Surrogate-model predictions for known or invented materials (not simulated directly):

ML-r2SCAN run on Ga2Ni3O2N4 (R-3m) finished: shear modulus G = 87 GPa
ML-r2SCAN+rVV10 run on LiAl(NH2)4 (P21/c) finished: conduction-band effective mass = 0.51 m0
ML-r2SCAN+rVV10 run on Al3PSe3 (Cmc21) finished: directionally averaged lattice thermal conductivity κl at 300 K for a monoisotopic composition (Peierls–Boltzmann equation, r2SCAN) = 12.0 W m-1 K-1
an ML model of a dielectric-dependent hybrid with spin–orbit coupling run on LaAl0.5Y0.5O3/PbHf0.25Sn0.75O3 on Ba0.5Pb0.5ZrO3(001) (remark: this method failed a lab check) finished: VBM of LaAl0.5Y0.5O3 relative to PbHf0.25Sn0.75O3 = -0.49 eV
ML-r2SCAN+rVV10 with HSE06 band edges run on Pt(111) on NaCl(110) (rock salt structure) finished: n-type Schottky barrier height = 3.46 eV
an ML model of the study of a defect (r2SCAN, against HSE06's band edges, with one trapped carrier's self-interaction removed) run on silicon nitride (P31c, #159), Nb dopant on a Si site (NbSi) (remark: further charges may be stable) finished: ΔEf of the defect at midgap under optimal growth conditions for its formation = 2.99 eV
ML-r2SCAN run on Cs2AgInBr6 (Fm-3m) finished: predicted bandgap = 0.67 eV
ML-r2SCAN+rVV10 with HSE06 band edges run on P4/mmm TaRu(101) on I41/a CaWO4(001) (remark: this method failed a lab check) finished: n-type Schottky barrier height = 0.91 eV
ML-r2SCAN run on MgSiO3 (Pnma) finished: high-frequency dielectric constant ε∞ = 3.20
ML-r2SCAN run on melt-quenched amorphous W81Mo19 (remark: a learned potential made the glass) finished: formation energy = 0.40 eV per atom
ML-r2SCAN+rVV10 with HSE06 band edges run on V2C(110) (Pbcn) on top of BaAl2O4(0001) (P6322) (remark: this method failed a lab check) finished: n-type Schottky barrier height = 0.89 eV
ML-r2SCAN+rVV10 run on NbC(100)/monolayer ZrS3 junction finished: unrelaxed work of adhesion = 0.73 J/m2
ML-r2SCAN run on Mg2Pt3O8 (20-21) surface (P63mc, #186) finished: valence band maximum below the vacuum level = 5.89 eV
ML-r2SCAN run on Mo (Im-3m), dilute Ga solute finished: solution enthalpy referenced to the pure solute element = -0.22 eV
ML-r2SCAN run on WNi3Co2 (P-3m1, #164) finished: predicted bandgap = 0.00 eV
ML-r2SCAN run on Mg2TaPd6 (0001) surface (P6/mmm, #191) finished: E_surf = 1.38 J/m2
ML-r2SCAN+rVV10 run on AlP(110) (F-43m)/ZrO2(101) (P42/nmc) interface (remark: this method failed a lab check) finished: work of separation (WoS) = 1.40 J/m2
ML-r2SCAN, without spin-orbit coupling, over all directions run on In2ZrS5 (P-3m1, #164) finished: conduction-band effective mass = 0.53 m0
ML-r2SCAN with HSE06 band edges run on Sr2UP3 (C2/m, #12), H at an interstitial site (H_{i}) (remark: further charges may be stable) finished: (-1/0) level relative to the valence band maximum = 1.28 eV
ML-r2SCAN run on GaSb(001)–HfW2 interface finished: interfacial energy = 0.81 J/m2
ML-r2SCAN+rVV10 run on Pt(111) on Si-ended CoSi(111) (FeSi structure) (remark: this method failed a lab check) finished: interfacial cleavage energy = 3.94 J/m2
ML-r2SCAN+rVV10 run on spinel-structured MgAl2O4(001)–Cu(111) interface (remark: this method failed a lab check) finished: interfacial cleavage energy = 0.74 J/m2
ML-r2SCAN run on hafnium (P63/mmc, #194), isolated Tc impurity finished: solution enthalpy referenced to the pure solute element = 0.65 eV
ML-r2SCAN and PBEsol+U run on Cu2FeGeSe4 (I-42m, #121) finished: total (electronic + ionic) dielectric constant = 15.1